ML-r²SCAN with HSE06 band edges predicts that a substitutional arsenic impurity at the selenium site in orthorhombic Ag2ZnGeSe2S2 (space group No. 31) (under the most favorable growth conditions for the defect) (remark: further charges may be stable) has a formation energy with Fermi level in mid gap of 0.96 eV. ML-r2SCAN gives Ta on top of InP(110) an interface energy of -0.43 J/m². ML-r²SCAN+rVV10 gives tetragonal BaCdCl4 (space group No. 88) a mean electron effective mass of 0.49 electron masses. an ML model of the study of a defect (r²SCAN, against HSE06's band edges) predicts that a potassium interstitial defect in monoclinic ordered Mg0.125Zn0.875O (space group No. 8) (remark: further charges may be stable) has a defect's formation energy in mid-gap, under the growth that favours it of 2.97 eV.